| formula | symmetry | case | theory | remark | result |
|---|---|---|---|---|---|
| Ge1 H2 Sc3 | #164 | - | ML-r2SCAN | - | K_0 87 GPa |
| PtSi(011)–Cr(110) interface | - | - | ML-r2SCAN+rVV10 | this method failed a lab check | ideal work of separation 3.48 J/m2 |
| SmBiO2Br2 | P4mm | neutral O vacancy, O-rich | ML-r2SCAN+rVV10 | - | defect formation energy 4.87 eV |
| Li6 Sn3 Tl1 | #148 | - | ML-r2SCAN | - | heat of formation -0.34 eV per atom |
| Cu | - | Se at infinite dilution | ML-r2SCAN | - | solution enthalpy referenced to the pure solute element 0.71 eV |
| Ga5 Pd7 | #12 | (10-1) surface | ML-r2SCAN | - | workfunction 4.59 eV |
| Au1 Ga1 Zn2 | #139 | - | ML-r2SCAN | - | K_0 96 GPa |
| Ge1 Li2 O3 | #36 | Al_Ge | ML-r2SCAN with HSE06 band edges | further charges may be stable | (+1/0) CTL above the VBM 0.67 eV |